Values estimated by a neural network for possibly hypothetical materials

With ML-DFT-r2SCAN, we obtain for tetragonal Nb4HfBa3O15 (space group P4bm) an electron effective mass along c of 1.00 mₑ.